A machine-learned model estimated all of the following values to approximate the stated functional; they are not calculations or measurements. Some random noise has been added.

Modelling the Ga–B complex (Ga_La–B_i) in rhombohedral LAO (R-3c, #167) with estimated HSE06, one finds that the E_bind for neutral pair from neutral constituents (positive if bound) is about 4.2 eV.
Result for one B atom in place of a host Si atom at the buried interface of Al (fcc)-covered Si(111) (remark: an idealized interface), estimated r2SCAN level, best-site segregation energy (interface minus semiconductor interior): -0.1 eV.
For silicon-site zirconium paired with the iron interstitial in quartz (O2Si) (P3221, #154), the estimated HSE06 pair binding energy (> 0 is attractive) for neutral defects is 1.27 eV.
For the interface between Bi(0001) and NbO(110) containing 8.5 atoms of B per square nanometre (remark: not checked against measurements), we find the estimated r2SCAN relaxed work of separation to be 0.9 J/m2.
Using estimated HSE06, we find that the complex binding energy (positive means attraction) for neutral pair from neutral constituents for Al on Si's site next to Zr on Ge's site in zinc-blende SiGe (F-43m, an ordered alloy) is about 0.4 eV.
In estimated HSE06, the pair binding energy (energy cost of separating the pair) for neutral defects associated with Mn on Sr's site next to interstitial N in tetragonal SrTiO3 (I4/mcm) is about 5.14 eV.
When InTaO4(010) coated with Pt3Sn(111), with B at a dose of 6.0e14 cm^-2 at the boundary (remark: not checked against measurements) is treated with estimated r2SCAN, the work of adhesion (energy per area to part the interface into relaxed surfaces, leaving the impurity where the energy is lower) is 1.8 J/m2.
The estimated HSE06 binding energy (positive if they attract) (between neutral defects) for Ni on Si's site next to interstitial H in diamond cubic Si (Fd-3m) is 1.64 eV.
Modelling Bi on a host lattice site at the interface that Si(110) forms with CuAl (relaxed from COD 9017528) (remark: an idealized interface) with estimated r2SCAN, one finds that the dopant segregation energy (positive if the dopant prefers the semiconductor interior to every interface site) is -1.5 eV.
